Output of a DFT surrogate for possibly hypothetical materials:

Crystal	Functional	Ideal work of separation (unrelaxed) [J/m2]
monolayer BiOI on In(101)	ML-r2SCAN+rVV10	0.3
Bi(0001)/1L-SnS contact	ML-r2SCAN+rVV10	0.4
NiAl(110)/1L-ZrSe3 contact	ML-r2SCAN+rVV10	1.3
Ti2CCl2/1L-HfSe2 contact	ML-r2SCAN+rVV10	0.2
V(110)/1L-PtTe2 contact	ML-r2SCAN+rVV10	2.2
Os(10-10)/1L-phosphorene contact	ML-r2SCAN+rVV10	5.0
monolayer GeSe on Bi(0001)	ML-r2SCAN+rVV10	0.4
Ir(100)/1L-ZrS2 contact	ML-r2SCAN+rVV10	2.3
VSe2/1L-MoTe2 contact	ML-r2SCAN+rVV10	0.3
TiS2/1L-TiS3 contact	ML-r2SCAN+rVV10	0.3
monolayer GaTe on MoSi2(110)	ML-r2SCAN+rVV10	0.8
graphite/1L-PbI2 contact	ML-r2SCAN+rVV10	0.2